Q: What does ML-r²SCAN+rVV10 give for NbSe2Br2 in P-1 (at a temperature of 300 K)?
A: The isotopically pure lattice thermal conductivity is 3.7 W/(m K).